# Predictions of a model fitted to DFT for materials that may not exist (not calculations)

Formula, Theory, Remark, Electron barrier [eV]
P6_3mc CdSe(0001)A covered by Fd-3m YRh2(110), ML-r2SCAN+rVV10 with HSE06 band edges, this method failed a lab check, -0.06
P6_3/mmc MgMoN2(0001) covered by Im-3m Na(111), ML-r2SCAN+rVV10 with HSE06 band edges, this method failed a lab check, 1.36
Ibam SiSe2(010) covered by P4/mmm SrNb4O6(001), ML-r2SCAN+rVV10 with HSE06 band edges, this method failed a lab check, 0.25
C2/c VS4(010) covered by Fm-3m Pd(111), ML-r2SCAN+rVV10 with HSE06 band edges, this method failed a lab check, 1.07
P4_12_12 SiO2(001) covered by C2/m Ni3Sn4(001), ML-r2SCAN+rVV10 with HSE06 band edges, this method failed a lab check, 3.61
F-43m InP(100) covered by P2_13 CoSi(100), ML-r2SCAN+rVV10 with HSE06 band edges, this method failed a lab check, 0.53
Pm-3m ZrIr3(110) on Pbcn MgNb2O6(110), ML-r2SCAN+rVV10 with HSE06 band edges, this method failed a lab check, 1.26
F-43m ZnSe(110) covered by P6_3/mmc PtSb(10-11), ML-r2SCAN+rVV10 with HSE06 band edges, this method failed a lab check, 1.18
Fd-3m Ca2Nb2O7(110) covered by P2_1/c MoO2(10-1), ML-r2SCAN+rVV10 with HSE06 band edges, this method failed a lab check, 1.13
I4/mmm Bi2O2Se(103) covered by P6_3/mmc V2AlC(10-10), ML-r2SCAN+rVV10 with HSE06 band edges, this method failed a lab check, -0.53
R-3c Al2O3(0001) covered by Cmcm TiSi2(010), ML-r2SCAN+rVV10 with HSE06 band edges, this method failed a lab check, 3.67
I4/mmm K2HgO2(001) covered by P6_3/mmc Tm(0001), ML-r2SCAN+rVV10 with HSE06 band edges, this method failed a lab check; 4f levels left out, 1.15
"Ia-3 Lu2O3(100) covered by Fm-3m TbAs(100), fit 3", ML-r2SCAN+rVV10 with HSE06 band edges, this method failed a lab check; 4f levels left out, 2.05
"P6_3mc AlN(10-10) covered by P6_3/mmc C(0001), fit 3", ML-r2SCAN+rVV10 with HSE06 band edges, this method failed a lab check, 3.63
Fd-3m Gd2Sn2O7(110) covered by P4/mmm Sr2Nb5O9(001), ML-r2SCAN+rVV10 with HSE06 band edges, this method failed a lab check; 4f levels left out, 0.83
P-43m Cu3NbS4(110) covered by Fm-3m NbN(100), ML-r2SCAN+rVV10 with HSE06 band edges, this method failed a lab check, 0.75
Pm-3m KMgH3(100) covered by I4/mmm VNi3(101), ML-r2SCAN+rVV10 with HSE06 band edges, this method failed a lab check, 0.81
Fm-3m Al(110) on R-3m KErS2(10-14), ML-r2SCAN+rVV10 with HSE06 band edges, this method failed a lab check; 4f levels left out, 0.72
P42/nmc Nb4O5(201) on R-3m NaYO2(10-14), ML-r2SCAN+rVV10 with HSE06 band edges, this method failed a lab check, 2.00
"P4_2/mnm MgF2(110) covered by I4/mcm Zr2Si(101), fit 2", ML-r2SCAN+rVV10 with HSE06 band edges, this method failed a lab check, 1.99
"P63/mmc RhTe(10-10) on F-43m ZnTe(100), fit 2", ML-r2SCAN+rVV10 with HSE06 band edges, this method failed a lab check, 1.61
P4mm PbTiO3(100) covered by Pm-3m HoHg(100), ML-r2SCAN+rVV10 with HSE06 band edges, this method failed a lab check; 4f levels left out, 0.16
R-3m Bi2Se3(0001) covered by P4/mbm Mo3B2(100), ML-r2SCAN+rVV10 with HSE06 band edges, this method failed a lab check, -0.48
Pm-3m BaNbO3(110) on F-43m BAs(110), ML-r2SCAN+rVV10 with HSE06 band edges, this method failed a lab check, 1.31